# Surrogate-model predictions (not simulated directly)

interface between ScH$_{2}$ and BP (001) by ML-r²SCAN with HSE06 band edges (remark: this method failed a lab check) -> n-type Schottky barrier height 0.8 eV
rhombohedral ScAl$_{4}$N$_{5}$ (11-23) (R3m, no. 160) by ML-r2SCAN -> E$_{surf}$ 2.3 J/m2
amorphous Zr0.7P0.3O1.31N0.56 on GaN by ML-r²SCAN with hybrid band edges (remark: a learned potential made the glass; this method failed a lab check) -> conduction band discontinuity (Zr$_{0.7}$P$_{0.3}$O$_{1.31}$N$_{0.56}$ relative to GaN) 1.4 eV
orthorhombic MnTa$_{3}$N$_{4}$ (Cmcm, no. 63) by ML-r2SCAN -> shear modulus G 171 GPa